1. amorphous SiO$_{2}$/HfO$_{2}$ interface with 10.9×10¹⁴ cations per cm² (50% Dy, 50% Lu) added as an oxide layer: ML-r²SCAN (remark: a learned potential made the glass; this method failed a lab check; the HfO2 is largely crystalline) change in threshold voltage -0.309 V
2. amorphous SiO$_{2}$/HfO$_{2}$ stack with an oxide layer whose cations are 50% europium and 50% magnesium: ML-r²SCAN (remark: a learned potential made the glass; this method failed a lab check; the HfO2 is largely crystalline) change in threshold voltage -0.396 V
3. amorphous SiO$_{2}$–HfO$_{2}$ dielectric stack incorporating an interlayer of molybdenum oxide: ML-r²SCAN (remark: a learned potential made the glass; this method failed a lab check; the HfO2 is largely crystalline) change in threshold voltage -0.245 V
4. amorphous SiO$_{2}$/HfO$_{2}$ stack with an oxide layer whose cations are 50% potassium and 50% uranium: ML-r²SCAN (remark: a learned potential made the glass; this method failed a lab check; the HfO2 is largely crystalline) change in threshold voltage -0.858 V
5. amorphous SiO$_{2}$/HfO$_{2}$ stack with an oxide layer whose cations are 50% beryllium and 50% strontium: ML-r²SCAN (remark: a learned potential made the glass; this method failed a lab check; the HfO2 is largely crystalline) change in threshold voltage -0.661 V
6. amorphous SiO$_{2}$/HfO$_{2}$ interface with 10.9×10¹⁴ cations per cm² (50% Ge, 50% Sc) added as an oxide layer: ML-r²SCAN (remark: a learned potential made the glass; this method failed a lab check; the HfO2 is largely crystalline) change in threshold voltage -0.090 V
7. amorphous SiO$_{2}$/HfO$_{2}$ stack with an oxide layer whose cations are 50% lithium and 50% bismuth: ML-r²SCAN (remark: a learned potential made the glass; this method failed a lab check; the HfO2 is largely crystalline) change in threshold voltage -0.945 V
8. amorphous SiO$_{2}$/HfO$_{2}$ stack with an oxide layer whose cations are 75% titanium and 25% silver: ML-r²SCAN (remark: a learned potential made the glass; this method failed a lab check; the HfO2 is largely crystalline) change in threshold voltage -0.377 V
9. amorphous SiO$_{2}$/HfO$_{2}$ stack with an oxide layer whose cations are 75% titanium and 25% lead: ML-r²SCAN (remark: a learned potential made the glass; this method failed a lab check; the HfO2 is largely crystalline) change in threshold voltage -0.296 V
10. amorphous SiO$_{2}$/HfO$_{2}$ stack with an oxide layer whose cations are 50% silver and 50% zirconium: ML-r²SCAN (remark: a learned potential made the glass; this method failed a lab check; the HfO2 is largely crystalline) change in threshold voltage -0.677 V
11. amorphous SiO$_{2}$/HfO$_{2}$ stack with an oxide layer whose cations are 75% titanium and 25% scandium: ML-r²SCAN (remark: a learned potential made the glass; this method failed a lab check; the HfO2 is largely crystalline) change in threshold voltage -0.066 V
12. amorphous SiO$_{2}$/HfO$_{2}$ stack with an oxide layer whose cations are 50% aluminum and 50% germanium: ML-r²SCAN (remark: a learned potential made the glass; this method failed a lab check; the HfO2 is largely crystalline) change in threshold voltage 0.121 V
13. amorphous SiO$_{2}$/HfO$_{2}$ stack with an oxide layer whose cations are 50% dysprosium and 50% neodymium: ML-r²SCAN (remark: a learned potential made the glass; this method failed a lab check; the HfO2 is largely crystalline) change in threshold voltage -0.495 V
14. amorphous SiO$_{2}$/HfO$_{2}$ stack with an oxide layer whose cations are 50% lithium and 50% thulium: ML-r²SCAN (remark: a learned potential made the glass; this method failed a lab check; the HfO2 is largely crystalline) change in threshold voltage -0.640 V
15. amorphous SiO$_{2}$/HfO$_{2}$ stack with an oxide layer whose cations are 75% beryllium and 25% thulium: ML-r²SCAN (remark: a learned potential made the glass; this method failed a lab check; the HfO2 is largely crystalline) change in threshold voltage -0.036 V
16. amorphous SiO$_{2}$/HfO$_{2}$ stack with an oxide layer whose cations are 75% lanthanum and 25% tellurium: ML-r²SCAN (remark: a learned potential made the glass; this method failed a lab check; the HfO2 is largely crystalline) change in threshold voltage -0.617 V
17. amorphous SiO2/HfO2 with an oxide layer of 50% V and 50% Sc: ML-r²SCAN (remark: a learned potential made the glass; this method failed a lab check; the HfO2 is largely crystalline) change in threshold voltage -0.156 V
18. amorphous SiO$_{2}$/HfO$_{2}$ stack with an oxide layer whose cations are 75% gallium and 25% boron: ML-r²SCAN (remark: a learned potential made the glass; this method failed a lab check; the HfO2 is largely crystalline) change in threshold voltage 0.097 V
19. amorphous SiO$_{2}$/HfO$_{2}$ stack with an oxide layer whose cations are 75% strontium and 25% protactinium: ML-r²SCAN (remark: a learned potential made the glass; this method failed a lab check; the HfO2 is largely crystalline) change in threshold voltage -0.856 V
20. amorphous SiO$_{2}$/HfO$_{2}$ stack with an oxide layer whose cations are 50% strontium and 50% zirconium: ML-r²SCAN (remark: a learned potential made the glass; this method failed a lab check; the HfO2 is largely crystalline) change in threshold voltage -0.695 V
21. amorphous SiO2/HfO2 with an oxide layer of 75% Pm and 25% Lu: ML-r²SCAN (remark: a learned potential made the glass; this method failed a lab check; the HfO2 is largely crystalline) change in threshold voltage -0.476 V
22. amorphous SiO$_{2}$/HfO$_{2}$ stack with an oxide layer whose cations are 75% promethium and 25% lithium: ML-r²SCAN (remark: a learned potential made the glass; this method failed a lab check; the HfO2 is largely crystalline) change in threshold voltage -0.675 V
23. amorphous SiO2/HfO2 with an oxide layer of 50% Gd and 50% Tc: ML-r²SCAN (remark: a learned potential made the glass; this method failed a lab check; the HfO2 is largely crystalline) change in threshold voltage -0.319 V
24. amorphous SiO$_{2}$/HfO$_{2}$ stack with an oxide layer whose cations are 75% carbon and 25% phosphorus: ML-r²SCAN (remark: a learned potential made the glass; this method failed a lab check; the HfO2 is largely crystalline) change in threshold voltage -0.629 V